Bi$_3$(TeO$_6$)(BO$_3$) (P6$_3$), substitutional Si on the B site, growth conditions most conducive to defect formation by ML-r²SCAN with HSE06 band edges (remark: further charges may be stable) → ΔH$_f$ (E$_F$ = E$_{VBM}$ + E$_g$/2) 1.91 eV
SrCaO2 (C2/c), Sr on Ca's site, in the growth that favours it most by ML-r²SCAN with HSE06 band edges (remark: further charges may be stable) → ΔH$_f$ (E$_F$ = E$_{VBM}$ + E$_g$/2) 0.04 eV
lithium metaborate (LiBO$_2$) (I-42d), interstitial Zn, growth conditions most conducive to defect formation by ML-r²SCAN with HSE06 band edges (remark: further charges may be stable) → ΔH$_f$ (E$_F$ = E$_{VBM}$ + E$_g$/2) 5.79 eV
Cs2IrBrCl5 (I4mm), Br on Cl's site by an ML model of the study of a defect (r²SCAN+rVV10, against HSE06's band edges) (remark: further charges may be stable) → energy of formation of the defect with the Fermi energy at the gap centre, in the growth limit that favours it 0.16 eV